Q: What does ML-PBEsol give for tetragonal PtTa2 (I4/mcm)?
A: The bulk resistivity at room temperature is 54 μΩ-cm.

Task: estimate the ML-r2SCAN result for Y2O5H2 (P2).
Answer: me* 1.24 mₑ